Within an ML model of a dielectric-dependent hybrid with spin–orbit coupling, the interface of Ba0.5Sr0.5HfO3 with YSc0.75In0.25O3, strained to PrScO3 (001) (remark: this method failed a lab check) is found to have a CBO (YSc0.75In0.25O3 − Ba0.5Sr0.5HfO3) of 1.0 eV. the interface of β-AlGaO3 with β-Al1.5In0.5O3, strained to β-Al0.75Ga1.25O3 (010) was studied in an ML model of a dielectric-dependent hybrid with spin–orbit coupling (remark: this method failed a lab check), where its CBO (β-Al1.5In0.5O3 − β-AlGaO3) equals -0.4 eV. Within an ML model of a dielectric-dependent hybrid with spin–orbit coupling, the interface of β-AlGaO3 with β-Al0.75Ga1.25O3, strained to β-In0.25Ga1.75O3 (010) (remark: this method failed a lab check) is found to have a CBO (β-Al0.75Ga1.25O3 − β-AlGaO3) of -0.3 eV. K0.5Ag0.5TaO3/LaScO3 on Sr0.5Ca0.5ZrO3(001) was studied in an ML model of a dielectric-dependent hybrid with spin–orbit coupling (remark: this method failed a lab check), where its CBO (LaScO3 − K0.5Ag0.5TaO3) equals 2.4 eV. Within an ML model of a dielectric-dependent hybrid with spin–orbit coupling, the interface of β-Al1.25In0.5Ga0.25O3 with β-Al0.5Ga1.5O3, strained to β-Al0.75Ga1.25O3 (010) (remark: this method failed a lab check) is found to have a CBO (β-Al0.5Ga1.5O3 − β-Al1.25In0.5Ga0.25O3) of 0.2 eV. Within an ML model of a dielectric-dependent hybrid with spin–orbit coupling, the interface of La0.5Bi0.5InO3 with LaAl0.5Y0.5O3, strained to NaTaO3 (001) (remark: this method failed a lab check) is found to have a CBO (LaAl0.5Y0.5O3 − La0.5Bi0.5InO3) of 1.9 eV. the interface of PbTiO3 with Ca0.5Pb0.5SnO3, strained to GdScO3 (001) was studied in an ML model of a dielectric-dependent hybrid with spin–orbit coupling (remark: this method failed a lab check), where its CBO (Ca0.5Pb0.5SnO3 − PbTiO3) equals 0.7 eV. the interface of SrZrO3 with YLuO3, strained to NdScO3 (001) was studied in an ML model of a dielectric-dependent hybrid with spin–orbit coupling (remark: this method failed a lab check), where its CBO (YLuO3 − SrZrO3) equals 1.5 eV. the interface of β-Al0.5In0.25Ga1.25O3 with β-Sc2O3, strained to β-Al1.5In0.5O3 (−201) was studied in an ML model of a dielectric-dependent hybrid with spin–orbit coupling (remark: this method failed a lab check), where its CBO (β-Sc2O3 − β-Al0.5In0.25Ga1.25O3) equals 1.0 eV. Within an ML model of a dielectric-dependent hybrid with spin–orbit coupling, the interface of Ba0.5Sr0.5HfO3 with KNbO3, strained to Sr0.5Pb0.5HfO3 (001) (remark: this method failed a lab check) is found to have a CBO (KNbO3 − Ba0.5Sr0.5HfO3) of -2.7 eV. Within an ML model of a dielectric-dependent hybrid with spin–orbit coupling, the interface of β-Al0.75In0.5Ga0.75O3 with β-Al1.25In0.5Ga0.25O3, strained to β-Al1.5In0.5O3 (010) (remark: this method failed a lab check) is found to have a CBO (β-Al1.25In0.5Ga0.25O3 − β-Al0.75In0.5Ga0.75O3) of 0.5 eV. Within an ML model of a dielectric-dependent hybrid with spin–orbit coupling, the interface of β-AlGaO3 with β-Ga2O3, strained to β-In0.25Ga1.75O3 (010) (remark: this method failed a lab check) is found to have a CBO (β-Ga2O3 − β-AlGaO3) of -1.0 eV.